A fitted model's guesses for possibly hypothetical materials

When H29C18N9O6 (space group Pc) is calculated with ML-HSE06 hybrid DFT, the predicted band gap is 3.83 eV.
We ran ML-HSEsol on MgBe7Ge8P16 (space group I-4) and found that its predicted band gap is 1.60 eV.
We ran ML-G0W0 with spin-orbit coupling on Ag2AlSbSe4 (space group P1) and found that its predicted band gap is 1.54 eV.
We ran ML-HSE06 hybrid DFT on Cs6KNa2TlBi4 (space group P2_1/c) and found that its predicted band gap is 0.71 eV.